| formula | symmetry | case | theory | remark | result |
|---|---|---|---|---|---|
| Co7K9O16 | C2, no. 5 | - | ML-r²SCAN+U | without LO-TO splitting | highest optical phonon frequency at Γ 749 cm-1 |
| AlH15C14N3 | I-4m2, no. 119 | (112) face | ML-r2SCAN | - | ionization energy 4.97 eV |
| O3Sb3Se2TeTl3 | P21, no. 4 | - | ML-r²SCAN+rVV10 | - | CBM effective mass 0.44 m_0 |
| Rb3Cr7O12 | C2/m | temperature: 300 | ML-r2SCAN | - | mean κ_lat at 300 K with no phonon–isotope scattering (r2SCAN phonon BTE) 12.9 W/mK |
| interface of Ge with Hg0.1875Zn0.5625Mg0.25S (substrate: Si0.96875Sn0.03125(001)) | - | - | ML-HSE06 with spin–orbit coupling | this method failed a lab check | VBM of Ge relative to Hg0.1875Zn0.5625Mg0.25S 2.10 eV |
| Ba3O3Ru2Tl | Pmma, no. 51 | - | ML-r2SCAN | - | compression modulus 77 GPa |
| NaSSeTa | P63mc, no. 186 | - | ML-r2SCAN | - | predicted energy gap 0.85 eV |
| Cs6Mn4Se9TlY | Ibam, no. 72 | - | ML-r²SCAN+rVV10 and HSE06 | - | εs 9.6 |